A fitted model's guesses for known or invented materials (not simulated directly):

When a (001) slab of tetragonal KTlMg₂Te₄ (space group I4̄2m) is calculated with ML-r2SCAN+rVV10, the ionization energy is 4.8 eV.

We ran ML-DFT (r2SCAN) on the (100) surface of MgSO3 (space group Pbca) and found that its ionization energy is 6.8 eV.